Estimates, from a fitted model

For each compound: ML-estimated Vickers hardness [GPa]; ML-estimated total thermal conductivity [W m⁻¹ K⁻¹]; ML-estimated bulk modulus [gigapascals]; ML-estimated Debye temperature [K]
Fe₀.₉₆Ni₀.₀₄ | 2.55 64 155 453
TaC2 (P6422) | 32.9 41 315 647
Sm₂Ge₂S₇ | 3.09 1.2 49.0 269
VHg₂ | 1.38 11 82 173
cubic Ag₁₂Sb₄H₁₃ (I4̄3m, No. 217) | 1.57 3.3 35.8 187
Au3PrSi | 3.02 17 110 201
Ta₀.₅₉W₀.₄₁C | 15.9 30 358 559
GdIrO₃ | 10.9 6.5 198 361
Co₁.₆Cr₀.₄FeGe | 6.1 19 197 400
HfNbV | 3.60 15 129 208
SrAgCuS₃ | 1.73 1.1 57 244
Sr₈Ge₂₅.₂Ga₁₀.₈Si₁₀ | 4.67 8 64 290
Zr₃.₆₆Ge₀.₃₄ | 4.55 9 98 277
hexagonal Li₀.₁₅Al₀.₈₅N (P6₃mc, No. 186) | 15.0 16 174 864
Rb₀.₀₁₈Ag₀.₀₁₂Pd₀.₉₆Pt₀.₀₂Bi₁.₀₂Se₀.₉₄S₀.₀₂ | 2.84 6.8 81 182
Dy6Os23C | 9.5 8 274 285
Tb3Ag4Pb4 | 2.08 17 69 193
Fe₂B₃ | 16.2 34 246 810
cubic Ti₂Fe (Fd3̄m, No. 227) | 5.7 19 145 426
BrB | 1.65 5.7 12.2 173
CdCu₃O₄ | 4.43 4.4 94 317
SrTaTiNb | 2.65 15 61 190
tetragonal CuP₂O₄ (I4₁/amd, No. 141) | 4.14 3.2 32.8 331
Pd₃Ba₂Se₂ | 2.13 3.4 57 201
DyPd2W | 3.78 23 155 244
Ba₅Eu₈Pb₄O₂₁ | 5.5 2.2 95 287
Nb₂BN | 21.5 50 303 672
Cs₅Mg₂I₉ | 0.446 0.43 10.8 104
LaHo2TaO7 (Cmcm) | 8.7 1.1 147 423
Bi₆F₁₆O₃Te | 2.03 0.63 44.7 225
BiP | 1.14 7.7 43.8 184
Ba₂Eu₃Zn₃Ge₄ | 2.91 1.8 41.8 226